crystal & symmetry & theory & surface energy σ [J/m2] \\
\hline
(11$\bar{2}$2) hexagonal La$_{5}$Au$_{3}$ surface & #193 & ML-DFT-r2SCAN & 0.8 \\